Machine-learning estimates, not calculations

[estimated r²SCAN+rVV10] Ni(111)/TiO2(100) (rutile structure) interface (remark: this method failed a lab check: a work of adhesion's change between two substrates): work of separation = 1 J/m²
[estimated r²SCAN+rVV10] Pnma LaScO3(001) on Pa-3 PtP2(110): work of separation = 1.5 J/m²
[estimated r²SCAN+rVV10] ilmenite-type CaSnO3(0001)/SrCu2O2(100) junction: work of separation = 1.3 J/m²
[estimated r²SCAN+rVV10] P63/mmc Dy(10-11) on P63/mmc Re(10-10): work of separation = 3.9 J/m²
[estimated r²SCAN+rVV10] Bi(0001) on In2O3(0001) (corundum structure) (remark: this method failed a lab check: a work of adhesion's change between two substrates): work of separation = 0.6 J/m²
[estimated r²SCAN+rVV10] CoGe2(111)/CuSe2(010) junction: work of separation = 1 J/m²
[estimated r²SCAN+rVV10] Im-3m Li(111) on Fm-3m BaF2(111) (remark: this method failed a lab check: work of separation): work of separation = 0.7 J/m²
[estimated r²SCAN+rVV10] ZrIr3(111)/V(111) junction: work of separation = 5.2 J/m²
[estimated r²SCAN+rVV10] Fm-3m YH2(111) on R-3m Pt3Te4(0001): work of separation = 1.1 J/m²
[estimated r²SCAN+rVV10] Nb3Au(110)/Li(110) junction: work of separation = 2.2 J/m²
[estimated r²SCAN+rVV10] Al(111)/LiTaO3(11−20) (lithium niobate type) interface (remark: this method failed a lab check: a work of adhesion's change between two substrates): work of separation = 1.4 J/m²
[estimated r²SCAN+rVV10] cubic C(111)/BaZrO3(100) junction: work of separation = 1.3 J/m²
[estimated r²SCAN+rVV10] Immm Ti3B4(001) on I4/m Nb4N5(100): work of separation = 3 J/m²
[estimated r²SCAN+rVV10] SrMg2N2(0001)/ScCl3(0001) junction: work of separation = 0.3 J/m²
[estimated r²SCAN+rVV10] Ti3AlN(111)/Ni3Sn4(001) junction: work of separation = 3.1 J/m²
[estimated r²SCAN+rVV10] NbIr(110)/Sr3As4(010) junction (remark: this method failed a lab check: work of separation): work of separation = 2.2 J/m²
[estimated r²SCAN+rVV10] Co2FeAl(111)/In(001) junction: work of separation = 2.5 J/m²
[estimated r²SCAN+rVV10] Cs(100)/cubic TaN(100) junction: work of separation = 0.4 J/m²
[estimated r²SCAN+rVV10] Pm-3m Cu3Au(100) on I4/mcm Ni2B(101): work of separation = 3.8 J/m²
[estimated r²SCAN+rVV10] Hf3AlN(001)/Rh(110) junction: work of separation = 5.2 J/m²
[estimated r²SCAN+rVV10] Zr2N2S(0001)/MgS(100) junction: work of separation = 0.5 J/m²
[estimated r²SCAN+rVV10] P4/mmm Ba2Nb5O9(001) on P41212 Ti5Si4(001): work of separation = 2.1 J/m²
[estimated r²SCAN+rVV10] Im-3m Mo(111) on Fd-3m HfW2(100): work of separation = 5 J/m²
[estimated r²SCAN+rVV10] Cs2GeF6(111)/BaS(100) junction: work of separation = 0.2 J/m²